Surrogate-model predictions

## wurtzite GaN, single Zr atom replacing Ga and a single Al atom replacing Ga side by side
ML-predicted HSE06 results
binding energy (positive if they attract) (Al_Ga(0) + Zr_Ga(+1) → Al_Ga–Zr_Ga(+1)): 0.01 eV

## α-quartz SiO2, extra, interstitial fluorine atom beside yttrium on the silicon site
surrogate HSE06 results
charge-conserving binding energy for Y_Si(-1) + F_i(0) → Y_Si–F_i(-1): 1.34 eV

## wurtzite ZnO, interstitial Be immediately neighbouring Li substituting for Zn
estimated HSE06 results
binding energy (positive if they attract) (between neutral defects): 4.26 eV

## silicon, complex of Ag substituting for Si and the Au_Si substitutional defect at nearest-neighbour separation
ML-estimated HSE06 results
pair binding energy (Ag_Si(0) + Au_Si(-1) → Ag_Si–Au_Si(-1)): 1.71 eV

## 4H-SiC, Ge on Si's site next to interstitial Ni
estimated HSE06 results
binding energy (positive if they attract) (Fermi level at the conduction band's bottom): 0.07 eV

## α-Al2O3, As on Al's site next to interstitial O
ML-HSE06 results
binding energy when E_F lies at mid-gap: 2.22 eV

## cubic diamond (C), substitutional Sc on the C sublattice beside a Bi_C substitution
ML-HSE06 results
energy gain upon Bi_C(+1) + Sc_C(-1) → Bi_C–Sc_C(0): 2.28 eV

## beta-Si3N4, O atom at an interstitial site beside Te at a N site
ML-predicted HSE06 results
fixed-charge binding energy for Te_N(+1) + O_i(0) → Te_N–O_i(+1): 1.42 eV